Surrogate-model predictions

At the ML-r2SCAN+rVV10 level, a Cd(0001) coating on thortveitite-structured Y2Si2O7(111) (remark: this method failed a lab check: a work of adhesion's change between two substrates) shows a work of interfacial separation per unit area of 0.6 J m-2.